# Neural-network predictions for materials that may not exist (not simulated directly)

crystal & symmetry & system & theory & remark & acceptor ionization energy (0/−1) [eV] \\
\hline
InAl$_{4}$Sb$_{5}$ & Imm2 & magnesium-for-aluminum substitution & ML-r2SCAN+rVV10 with HSE06 band edges & further charges may be stable & 0.02 \\